Surrogate-model predictions

[estimated HSE06] zinc-blende InP (space group F-43m), S on P's site next to interstitial In: binding energy (positive if they attract) (between neutral defects) = -0.02 eV
[estimated HSE06] monoclinic HfO2, complex formed by an O-site vacancy and interstitial Cu (remark: shallow levels aren't counted): transition level above valence band (-1/-2) = 5.39 eV